{"formula": "Ge1 Li1 Mg1 N5 Si2", "sg": "P21", "xc": "ML-r²SCAN", "electronic dielectric constant": 4.3}
{"formula": "K1 O8 Se2 V1", "sg": "P-1", "xc": "ML-HSE", "electronic dielectric constant": 3.0}